Neither calculated nor measured, every value below is a machine-learned model's estimate of what the named method would find. Some random noise has been added.

Evaluating the impurity-modified work of separation for the interface between Sb(0001) and HfO2(-111) (baddeleyite structure) containing P at an areal density of 9.9 nm^-2 (remark: this method failed a lab check: a work of adhesion's change between two substrates) with ML-estimated r²SCAN+rVV10 gives 0.5 J/m2.
Within the ML-estimated r²SCAN+rVV10 approximation, the relaxed film-substrate work of separation for a layer of Co(0001) on a substrate of Ga2O3(100) (β-gallia structure) with N at 5.7 atoms per nm² sandwiched between them (remark: this method failed a lab check: a work of adhesion's change between two substrates) takes the value 0.51 J/m2.
At the ML-estimated r²SCAN level, the relaxed work of adhesion for Mo(110) on HfO2(101) (tetragonal zirconia structure) with Al at a dose of 5.9e14 cm^-2 trapped beneath the film (remark: not checked against measurements) is 1.12 J/m2.
Our ML-estimated r²SCAN estimate of the segregation energy per dopant atom for substitutional Sb where Ga meets Si(111) (remark: an idealized interface) is -0.94 eV.
Note that the ML-estimated r²SCAN minimum segregation energy (interface minus semiconductor interior, at the most favourable site) for W at an interstitial site at the plane of contact between Pt2Ge and Ge(100) (remark: an idealized interface) is -3.0 eV.
For a system consisting of a complex of one vacancy and two As and two Sn on adjoining lattice sites in Ge, the ML-estimated HSE06 total association energy (energy released when the vacancy and all dopants come together, all species neutral) is about 4.19 eV.
In ML-estimated r²SCAN, the segregation energy per dopant atom associated with the Al-on-Si substitution at the plane of contact between VRh and Si(100) (remark: an idealized interface) is -1.51 eV.
Property: solute segregation energy (energy with the dopant at its preferred interface site less that with it in the semiconductor); system: an interstitial Mn atom at an interface site in the a-Hf0.6Mg0.4O1.6/Si(100) stack (remark: an idealized interface; a learned potential made the glass); ML-estimated r²SCAN value: about 0.3 eV.
For reference, the ML-estimated r²SCAN best-site segregation energy for an interstitial Co atom in the interfacial region of a-Ga2O3/Ge(100) (remark: an idealized interface; a learned potential made the glass) is about -0.89 eV.
Note that the ML-estimated r²SCAN dopant segregation energy (best interface site relative to the semiconductor interior, negative if the interface is preferred) for a single Se atom replacing Si at the junction of Na and Si(100) (remark: an idealized interface) is -3.7 eV.
ML-estimated r²SCAN | an interstitial Co atom in the interfacial region of WC/Si(100) (remark: an idealized interface) | bulk-to-interface transfer energy (dopant energy at the best interface site minus that in the semiconductor) | about -1.71 eV
ML-estimated HSE06 puts the association energy (energy cost of separating the pair) for neutral pair from neutral constituents for a vanadium substitutional next to a Fe interstitial in Ge (germanium) at 2.0 eV.
ML-estimated HSE06 puts the pair binding energy (isolated defects minus complex) for neutral pair from neutral constituents for a defect pair of Al-site Ca and Hf in an interstitial position in AlAs at 2.09 eV.
For K(110)/LaAlO3(11-20) (rhombohedral perovskite structure) with P at an areal density of 10.7 nm^-2 between film and substrate (remark: not checked against measurements), we find the ML-estimated r²SCAN work of separation to be 0.17 J/m2.
